Surrogate-model predictions

ML-HSE06 predicts that the F interstitial with a single S atom replacing P as its nearest neighbour in zinc-blende GaP has a binding energy (positive if they attract) (Fermi level at the valence band's top) of -0.22 eV.
surrogate HSE06 predicts that Zr at a site normally held by W adjacent to a single Li interstitial in 2H-WSe2 (space group P63/mmc) has a binding energy for E_F pinned at the conduction band's bottom of 0.89 eV.
estimated HSE06 predicts that a C_i interstitial paired with a Co_i interstitial in silicon has a fixed-charge binding energy for C_i(-1) + Co_i(0) → C_i–Co_i(-1) of 1.7 eV.
estimated HSE06 gives the 1NN complex of a single Ta atom replacing Zn with substitutional Zn on the O site in wurtzite ZnO (space group P63mc) a complex binding energy for total charge +7 of -2.93 eV.